Estimates, from a fitted model

Columns: ML-estimated band gap energy [eV]; ML-estimated ΔH_f [eV/atom]; ML-estimated low-frequency dielectric constant
Zn0.55S0.5Ga0.5P0.45, 2.58, -0.77, 10.1
Ba3SnIn2Se8, 2.01, -1.39, 13.0
Rb0.08Na0.92Cl, 8.30, -2.14, 5.7
As2Te2O9, 3.93, -1.29, 11.8
Sb1.8Fe0.2O3, 2.37, -1.46, 15.5
BeAlGaSe4, 3.25, -0.92, 8.8
Ba2CdO5, 3.13, -1.89, 14.8
Ba3GeSb2Se8, 1.11, -1.17, 23.4
MgGe0.8Si0.2O3 (R-3, no. 148), 5.92, -2.64, 10.3
Cu1.2Cl1.8N, 2.49, -0.37, 5.4
Sr2B3F13, 11.20, -3.55, 6.2
Ba2CuO3, 1.35, -2.25, 15.9
Al0.28Ga0.72N, 3.99, -0.99, 9.5
NaIn0.83Fe0.17O2, 2.80, -1.87, 12.1
AlAs0.05Sb0.95, 1.62, -0.27, 11.8
Cu2CdGeS2.2Se1.8 (Pmn21, no. 31), 1.72, -0.46, 10.9